These calculated values have been blurred a little, so none is exact

| formula | symmetry | case | theory | remark | result |
|---|---|---|---|---|---|
| bulk 2H-WSe2 | - | chlorine replacing a selenium atom paired with rhenium in place of one tungsten atom | approximate HSE06 | the donor level of Re_W is probably too deep | complex binding energy with E_F at the conduction band's bottom 0.48 eV |
| 4H-SiC | - | nearest-neighbor pair of S in place of one C atom and Ge replacing a Si atom | approximate HSE06 | - | (+1/0) level measured from the valence band maximum 2.53 eV |
| β-Ga2O3 | - | iron in place of one gallium atom beside an aluminum atom occupying a gallium site | approximate HSE06 | - | neutral binding energy 0.34 eV |
| zinc-blende ZnS | - | Al on Zn's site next to a vacancy of Zn | approximate HSE06 | the host may rearrange around Al_Zn–v_Zn(+1) | association energy for Al_Zn(+1) + v_Zn(0) → Al_Zn–v_Zn(+1) 0.27 eV |
| α-Al2O3 | - | +2 state of the Ru interstitial | approximate HSE06 | At the highest saddle the closed shell isn't the lowest electronic state | kinetic barrier to long-range diffusion (along [0 0 1]) 4.26 eV |
| ferroelectric orthorhombic HfO2 | - | Sc on Hf's site next to Zr on Hf's site | approximate HSE06 | - | thermodynamic +1/0 level above the valence band 0.18 eV |
| Si2N2O | Cmc21 | P_Si substitution beside fluorine substituting for oxygen | approximate HSE06 | - | binding energy with the Fermi level at mid-gap 0.65 eV |
| β-Si3N4 | - | nearest-neighbor pair of interstitial O and C replacing a N atom | approximate HSE06 | the host may rearrange around O_i(-2) | binding energy (positive if they attract) (Fermi level at mid-gap) 2.14 eV |
| α-quartz SiO2 | - | S_O-Zr_Si complex | approximate HSE06 | - | binding energy of the complex formed via S_O(+1) + Zr_Si(0) → S_O–Zr_Si(+1) 0.69 eV |
| wurtzite AlN | - | complex of Ca at an Al site and a Hf atom occupying an Al site | approximate HSE06 | - | energy of the 0/-1 transition below the conduction band bottom 0.59 eV |
| AlAs | F-43m | Ge on interstitial sites carrying total charge +2, zinc-blende | approximate r2SCAN | - | rate-limiting migration barrier (in all three dimensions) 1.76 eV |
| zinc-blende InP | - | C_P substitutional defect in the first coordination shell of a vacant P site | approximate HSE06 | - | charge-neutral pair binding energy 1.55 eV |